Crystal; Theory; Remark; Mass density ρm [g/cm^3]
amorphous Ta67Ba33 oxynitride with 50% N; ML-r2SCAN+rVV10; a learned potential made the glass; 7.52
glassy SiGeZrOxNy (Si:Ge:Zr = 79:12:9, O:N = 36:64); ML-r2SCAN+rVV10; a learned potential made the glass; 3.33
amorphous Mg36Sn33Ti25Ga6 oxide; ML-r2SCAN+rVV10; a learned potential made the glass; 4.87
glassy Hf0.66La0.21Se0.13; ML-r2SCAN+rVV10; a learned potential made the glass; 10.83
amorphous Sb31S35Se34; ML-r2SCAN+rVV10; a learned potential made the glass; 4.42
glassy HfScSiOxNy (Hf:Sc:Si = 57:28:15, O:N = 50:50); ML-r2SCAN+rVV10; a learned potential made the glass; 7.48
amorphous Fe86B7Si5P2; ML-DFT-r2SCAN; a learned potential made the glass; 7.32
glassy Sb0.28B0.16Te0.56; ML-r2SCAN+rVV10; a learned potential made the glass; 5.42